Estimates, from a fitted model

# ML-estimated fundamental gap [electron-volts]; ML-estimated high-frequency dielectric constant
ZnAs2S4: 2.2, 6.9
LiEuAsSe4: 1.3, 9
Sr12Si17B8O58: 7.3, 2.7
Zn3K2Si2S8: 3.8, 4.3
K3NaTePd3Se4: 1.2, 7.0
BiRbO3 (R-3): 2.3, 3.6
La2NiIrO6: 0.40, 6.7
RbEuH3: 2.2, 4.2
Au3In3I8: 2.0, 5.7
Zn0.91Hg0.09Se: 2.0, 6.3
Ca2PtO8H8: 3.2, 3.3
TmSbTe3: 0.42, 17
Cd0.99Mg0.01Te: 1.5, 7.2
CsNi0.5Mg0.5Cl3: 3.8, 2.9
Cu0.02Li0.98GaO2: 4.3, 3.0
GaHoK2Te4: 1.6, 6.3
Bi5BaRbO9: 2.6, 5.0
Co6In32S21: 1.0, 13
Si4Bi3Sb4Te8Se6: 0.50, 22
CuAl0.3Ga0.7Te2: 1.5, 9
Ba2Na2Ge2O7: 4.6, 2.9
Rb2SeI6: 1.3, 6.2
K0.6Rb0.4GeCl3: 3.9, 3.1
AgRbCl2: 4.1, 3.0